These calculated values have been blurred a little, so none is exact.

With the approximate HSE06 hybrid DFT functional, the metastable (0/1+) thermodynamic transition level above the valence band edge for the Ca_Al–C_N center in wurtzite AlN works out to 0.49 eV.
In this work, the metastable (3+/4+) thermodynamic transition level above the valence band edge for the Mg_Hf–C_O center in ordered Hf₀.₅Zr₀.₅O₂ (Pc, ordered mixed crystal) (remark: the host may rearrange around C_O–Mg_Hf(+4); C_O–Mg_Hf(+4) may not be converged) at the approximate HSE06 hybrid DFT level is 2.99 eV.
With approximate HSE06 hybrid DFT, the metastable (0/1+) thermodynamic transition level above the valence band edge for the Ge_Al–Ga_Al center in wurtzite AlN (P6₃mc) is 4.94 eV.
We consider the Nb_Ti–Mg_Ti center in antiferrodistortive O₃SrTi (remark: sensitive to the host's soft mode; the perfect host can distort, which the reference lacks; the host may rearrange around Mg_Ti–Nb_Ti(+1)), for which the approximate HSE06 hybrid DFT metastable (0/1+) thermodynamic transition level above the valence band edge is 1.09 eV.
For the metastable (0/1+) thermodynamic transition level above the valence band edge of C_O in hafnium oxide (HfO₂) (Pca2₁), approximate r2SCAN meta-GGA yields 2.4 eV.
For the metastable acceptor ionization energy (1−/0) of Hf on La's site next to Hf on La's site in hexagonal La2O3 (P-3m1) (remark: a level of Hf_La–Hf_La(-1) may be missing), approximate HSE06 hybrid DFT yields about 4.89 eV.
Our approximate HSE06 hybrid DFT estimate of the metastable (1+/2+) thermodynamic transition level above the valence band edge for the Sn_Si–C_O center in alpha-quartz O₂Si (remark: C_O–Sn_Si(+2) may not be converged; the host may rearrange around C_O–Sn_Si(+2)) is about 3.04 eV.
